These calculated values have been blurred a little, so none is exact.

With the approximate hybrid DFT (HSE06) functional, the pair binding energy (neutral pair from neutral constituents, isolated defects minus complex) for the N-Si pair (N(O)–Si(In)) in bixbyite In2O3 works out to 0.8 eV.
The pair binding energy (neutral pair from neutral constituents, isolated defects minus complex) for the Ca-Nb pair (Ca(Zr)–Nb(Zr)) in monoclinic ZrO2 (P21/c, monoclinic) (remark: the host may rearrange around Ca_Zr(0)), according to approximate hybrid DFT (HSE06), is about 2.99 eV.
Note that the approximate hybrid DFT (HSE06) pair binding energy (neutral pair from neutral constituents, isolated defects minus complex) for the Si-Ti pair (Si(Hf)–Ti(Hf)) in zircon-type HfSiO4 is 0.1 eV.
The short answer is that the approximate hybrid DFT (HSE06) pair binding energy (neutral pair from neutral constituents, isolated defects minus complex) for N on Si's site next to interstitial F in diamond cubic Si (Fd-3m) is about 2.46 eV.
For the pair binding energy (neutral pair from neutral constituents, isolated defects minus complex) of Al on Hf's site next to Sc on Hf's site in monoclinic HfO2 (P21/c) (remark: the host may rearrange around Al_Hf–Sc_Hf(0)), approximate hybrid DFT (HSE06) yields 1.86 eV.
